According to ML-r²SCAN, Ca₁₂Sr [I4/mmm, #139] has an αV/3 at 300 K of 19 ppm/K. At the ML-PBEsol level, Ca3FeP [Pm-3m] shows a bulk modulus of 46 GPa. According to ML-r2SCAN+rVV10, amorphous Te41Ni29Ti20La10 oxide (remark: a learned potential made the glass) has a density of 5.3 g/cc. At the ML-r2SCAN with HSE06's shift level, non-crystalline Al₀.₇₈W₀.₁₈Zr₀.₀₄O₀.₇₈₆N₀.₆₆₉ (remark: a learned potential made the glass; this method failed a lab check) shows an estimated Tauc band gap of 3.6 eV.